Properties predicted by machine learning for possibly hypothetical materials

ML-r2SCAN meta-GGA run on monoclinic AsH11C13S5O2 in C2/c, no. 15 finished: r2SCAN band gap without spin-orbit coupling = 2.2 eV
ML-r2SCAN meta-GGA run on trigonal Y2K2Te3O in P3m1, no. 156 finished: r2SCAN band gap without spin-orbit coupling = 1.6 eV
ML-r2SCAN meta-GGA run on triclinic Ca3As2S6 in P-1, no. 2 finished: r2SCAN band gap without spin-orbit coupling = 2.1 eV
ML-r2SCAN meta-GGA run on orthorhombic Sc6Ca4O13 in Iba2, no. 45 finished: r2SCAN band gap without spin-orbit coupling = 3.5 eV
ML-r2SCAN meta-GGA run on C8H12BClN4Se2Zn in P-1 finished: r2SCAN band gap without spin-orbit coupling = 3.5 eV
ML-r2SCAN meta-GGA run on tetragonal SnBa3Te4 in P4/mmm, no. 123 finished: r2SCAN band gap without spin-orbit coupling = 1.2 eV
ML-r2SCAN meta-GGA run on tetragonal AlCoAg2O4 in I-4, no. 82 finished: r2SCAN band gap without spin-orbit coupling = 0.6 eV
ML-r2SCAN meta-GGA run on AcOBr in P4/nmm finished: r2SCAN band gap without spin-orbit coupling = 4.7 eV
ML-r2SCAN meta-GGA run on cubic TaAg3Te4 in P-43m, no. 215 finished: r2SCAN band gap without spin-orbit coupling = 1.5 eV
ML-r2SCAN meta-GGA run on orthorhombic K2SO4 finished: r2SCAN band gap without spin-orbit coupling = 6.3 eV
ML-r2SCAN meta-GGA run on monoclinic Al2La2Li10Sr4S15 in C2/m, no. 12 finished: r2SCAN band gap without spin-orbit coupling = 2.8 eV
ML-r2SCAN meta-GGA run on cubic Rb2SeBr6 in Fm-3m, no. 225 finished: r2SCAN band gap without spin-orbit coupling = 1.8 eV
ML-r2SCAN meta-GGA run on RaLiZn3IrSe6 in P3121 finished: r2SCAN band gap without spin-orbit coupling = 1.4 eV
ML-r2SCAN meta-GGA run on trigonal MoH28C24Se4O4 in P-3m1, no. 164 finished: r2SCAN band gap without spin-orbit coupling = 1.0 eV
ML-r2SCAN meta-GGA run on monoclinic C5H9N5Pt in P2_1/c, no. 14 finished: r2SCAN band gap without spin-orbit coupling = 2.8 eV
ML-r2SCAN meta-GGA run on Cs2KGaSb2 in Pm finished: r2SCAN band gap without spin-orbit coupling = 1.0 eV
ML-r2SCAN meta-GGA run on monoclinic TcLaSrN4 in P2_1/m, no. 11 finished: r2SCAN band gap without spin-orbit coupling = 2.2 eV
ML-r2SCAN meta-GGA run on tetragonal In2AsSe4 in P4/nnc, no. 126 finished: r2SCAN band gap without spin-orbit coupling = 1.6 eV
ML-r2SCAN meta-GGA run on trigonal CeNaCsCl6 in P-31c, no. 163 finished: r2SCAN band gap without spin-orbit coupling = 2.0 eV
ML-r2SCAN meta-GGA run on orthorhombic Ti2Rb3KP4O16 in Pnma, no. 62 finished: r2SCAN band gap without spin-orbit coupling = 3.4 eV
ML-r2SCAN meta-GGA run on tetragonal NaI2 in I4/mmm, no. 139 finished: r2SCAN band gap without spin-orbit coupling = 1.2 eV
ML-r2SCAN meta-GGA run on orthorhombic Ti2CaPbO6 in Cmcm, no. 63 finished: r2SCAN band gap without spin-orbit coupling = 2.5 eV
ML-r2SCAN meta-GGA run on rhombohedral AgCa2Na2KF8 in R3m, no. 160 finished: r2SCAN band gap without spin-orbit coupling = 3.4 eV
ML-r2SCAN meta-GGA run on Ba2Y2O5 in Pnma finished: r2SCAN band gap without spin-orbit coupling = 3.1 eV
ML-r2SCAN meta-GGA run on triclinic SnCd3Ge2P3H3 in P1, no. 1 finished: r2SCAN band gap without spin-orbit coupling = 0.8 eV
ML-r2SCAN meta-GGA run on monoclinic Zr2LiRb3Te6 in C2/m, no. 12 finished: r2SCAN band gap without spin-orbit coupling = 0.9 eV
ML-r2SCAN meta-GGA run on monoclinic K2NC4 in P2_1/c, no. 14 finished: r2SCAN band gap without spin-orbit coupling = 3.2 eV
ML-r2SCAN meta-GGA run on monoclinic UMgRa2O6 in P2_1/c, no. 14 finished: r2SCAN band gap without spin-orbit coupling = 2.2 eV
ML-r2SCAN meta-GGA run on triclinic Ag8Li4AsP3S16 in P-1, no. 2 finished: r2SCAN band gap without spin-orbit coupling = 1.8 eV
ML-r2SCAN meta-GGA run on triclinic C12H16ClBr5O2S in P-1, no. 2 finished: r2SCAN band gap without spin-orbit coupling = 3.3 eV
ML-r2SCAN meta-GGA run on Ba6CaNi2W3O18 in I4/m finished: r2SCAN band gap without spin-orbit coupling = 3.1 eV
ML-r2SCAN meta-GGA run on HgGeF6 in P-1 finished: r2SCAN band gap without spin-orbit coupling = 3.2 eV